Predictions of a model fitted to DFT for known or invented materials (not calculations).

Task: estimate the ML-r2SCAN meta-GGA result for Rb4ZnIn2P4 (space group Cmm2).
Answer: IR intensity of the most intense mode 791 km/mol

Q: What does ML-r2SCAN meta-GGA give for CsK2CuO2 (space group Pnma)?
A: The IR intensity of the most intense mode is 443 km/mol.

Q: What does ML-r2SCAN meta-GGA give for Hg2HfTiO6 (space group I4/m)?
A: The IR intensity of the most intense mode is 4483 km/mol.

Q: What does ML-r²SCAN and HSE06 give for Ba3Cu2Sc2F16 (space group P2_1)?
A: The IR intensity of the most intense mode is 656 km/mol.

Q: What does ML-r²SCAN+rVV10 and r²SCAN give for Al2SbP (space group P-4m2)?
A: The IR intensity of the most intense mode is 952 km/mol.

Task: estimate the ML-r2SCAN meta-GGA result for Mg3Co(ON)3 (space group P6_3/m).
Answer: IR intensity of the most intense mode 2777 km/mol

Q: What does ML-r²SCAN+U and HSE06 give for langasite-type strontium niobium gallium silicate?
A: The IR intensity of the most intense mode is 2555 km/mol.

Task: estimate the ML-r²SCAN+U+rVV10 and HSE06 result for Te4H6NiO6 (space group P2_1/c).
Answer: IR intensity of the most intense mode 3590 km/mol

Task: estimate the ML-r2SCAN meta-GGA result for Ta12Cl3O28F (space group P-1).
Answer: IR intensity of the most intense mode 9916 km/mol

Q: What does ML-r2SCAN meta-GGA give for GdBS3 (space group Pna2_1)?
A: The IR intensity of the most intense mode is 515 km/mol.

Task: estimate the ML-r²SCAN+rVV10 and r²SCAN result for Sr3AsP (space group P2_1/c).
Answer: IR intensity of the most intense mode 349 km/mol

Task: estimate the ML-r2SCAN meta-GGA result for Ag4MgSi2S7 (space group Ibca).
Answer: IR intensity of the most intense mode 1045 km/mol